Estimated by a model fitted to DFT

When a nearest-neighbor pair of a H_i interstitial and a Cr atom at an interstitial site in monoclinic HfO2 is calculated with surrogate HSE06 (remark: shallow levels aren't counted), the transition level for +3/+2 relative to the VBM is 2.65 eV.